Please note that all values here are machine-learned estimates of the indicated method's results, not actual calculations or measurements. Some random noise has been added.

Here the relaxed separation work for the TiN(001)/polar orthorhombic hafnia-type HfO2(100) junction incorporating an amount of fluorine equivalent to 1/4 ML (remark: not checked against measurements) is given by ML-predicted DFT (r2SCAN) as 1.4 J/m2.
In this work, the interfacial work of separation for In(101)/NaF(001) with an amount of aluminum equivalent to 2/3 ML between film and substrate (remark: this method failed a lab check: a work of adhesion's change between two substrates) at the ML-predicted r²SCAN+rVV10 level is about 0.5 J/m2.
If you need the relaxed separation energy per unit area for the interface between Au(001) and Sc2O3(110) containing 7.3e14 oxygen atoms per square centimetre (remark: this method failed a lab check: a work of adhesion's change between two substrates), ML-predicted r²SCAN+rVV10 gives 1.24 J/m2.
Modelling Ir(111) on corundum-type In2O3(0001) with 1.3e15 atoms/cm² of oxygen between them (remark: this method failed a lab check: a work of adhesion's change between two substrates) with ML-predicted r²SCAN+rVV10, one finds that the impurity-modified work of separation is about 0.5 J/m2.
In the ML-predicted r²SCAN+rVV10 description of the interface between Mg(0001) and LiF(110) containing a sheet density of 2.6e14 silicon atoms per cm² (remark: this method failed a lab check: a work of adhesion's change between two substrates), the relaxed separation work is 0.6 J/m2.
For a system consisting of the Ru(0001)/YVO4(100) interface after the addition of manganese impurities at 1.1e15 cm⁻² (remark: this method failed a lab check: a work of adhesion's change between two substrates), the ML-predicted r²SCAN+rVV10 film-substrate work of separation (including relaxation, with the impurity remaining on the surface where it is more stable) is about 1.8 J/m2.
The ML-predicted DFT (r2SCAN) result for the work of separation (relaxed separated slabs minus the joined interface, per unit area, with the impurity on its preferred side) of baddeleyite-type HfO2(-111) covered first with sulfur at a dose of 9.2e14 cm^-2 and then with Ru(0001) (remark: not checked against measurements) is 0.2 J/m2.
The ML-predicted r²SCAN+rVV10 value of the relaxed film-substrate work of separation for Cu(111) on Ti-terminated Ti2SC(0001) with 8.1 nitrogen atoms per square nanometre between them (remark: this method has passed no lab check, and failed one on pairs that react) is 2.6 J/m2.
Question: For the Au(111)/KCl(001) stack with titanium at 2.6 atoms per nm² between the layers (remark: not checked against measurements), what is the relaxed separation work in ML-predicted DFT (r2SCAN)? Answer: 0.2 J/m2.
ML-predicted DFT (r2SCAN) predicts the separation energy per unit area (after relaxation, impurity kept on the side that minimizes the energy) for Rh(111) on baddeleyite-type ZrO2(-111) with fluorine at 8.3 atoms per nm² trapped beneath the film (remark: not checked against measurements) to be 1.3 J/m2.
The ML-predicted DFT (r2SCAN) data give the work of adhesion (energy per area to part the interface into relaxed surfaces, leaving the impurity where the energy is lower) for TiN(001) deposited over 1.3e15 atoms/cm² of oxygen on Ta-terminated Ta2AlC(0001) (remark: not checked against measurements) as 0.92 J/m2.
